Machine-learning estimates, not calculations

Task: estimate the ML-r2SCAN+rVV10 result for the orthorhombic FeAl6(001)/cubic MgAu(100) interface.
Answer: W_sep 2.55 J m⁻²

Q: What does ML-r2SCAN+rVV10 give for the hexagonal MoN(10-11)/tetragonal FeNi(101) interface?
A: The W_sep is 3.63 J m⁻².

Task: estimate the ML-r2SCAN+rVV10 result for the rhombohedral BiI3(01-12)/tetragonal BaWO4(112) interface.
Answer: W_sep 0.48 J m⁻²

Q: What does ML-r2SCAN+rVV10 give for the hexagonal V2AlC(0001)/AuCu3-type TmIn3(100) interface?
A: The W_sep is 3.45 J m⁻².

Q: What does ML-r2SCAN+rVV10 give for P63/mmc Ru(10-10) on Cmmm BiTi8O7(010)?
A: The W_sep is 3.67 J m⁻².

Task: estimate the ML-r2SCAN+rVV10 result for the tetragonal CuAu(001)/orthorhombic AlTaO4(010) interface (remark: this method failed a lab check: work of separation).
Answer: W_sep 1.37 J m⁻²

Task: estimate the ML-r2SCAN+rVV10 result for Pa-3 ZnSe2(110) on R-3m B6As(10-11).
Answer: W_sep 2.17 J m⁻²

Task: estimate the ML-r2SCAN+rVV10 result for the B27-TiB(101)/α-Pt2Si(100) interface.
Answer: W_sep 4.43 J m⁻²

Q: What does ML-r2SCAN+rVV10 give for the rock-salt ErAs(100)/fluorite ThO2(110) interface (remark: this method failed a lab check: work of separation)?
A: The W_sep is 0.97 J m⁻².

Task: estimate the ML-r2SCAN+rVV10 result for the tetragonal Mo5Ge3(100)/bcc W(100) interface.
Answer: W_sep 3.83 J m⁻²

Q: What does ML-r2SCAN+rVV10 give for the monoclinic Ni3Sn4(001)/cubic AlP(110) interface (remark: this method failed a lab check: work of separation)?
A: The W_sep is 1.2 J m⁻².

Q: What does ML-r2SCAN+rVV10 give for CuPd(110) in contact with V-terminated V2AlC(0001) (211 MAX structure) (remark: this method has passed no lab check, and failed one on pairs that react)?
A: The W_sep is 4.7 J m⁻².